ML estimates (not simulated directly)

ML-HSE06 run on Pb5Hf4ZrO15 (R3m) finished: estimated VBM–CBM gap = 4.1 eV